Surrogate-model predictions

formula & space group & system & functional & migration barrier [eV] \\
\hline
HfO2 & Pca21 & B migration by the vacancy mechanism, polar orthorhombic, on Hf's site, paired with a vacancy of Hf, charge -5 & ML-estimated HSE06 & 2.18 \\